Output of a DFT surrogate for real and hypothetical materials

With ML-r²SCAN+U, we obtain for orthorhombic Ba8Ca2Mg2Al2OsGa2Te3O30 (Immm, No. 71) an optical dielectric constant of 4.5.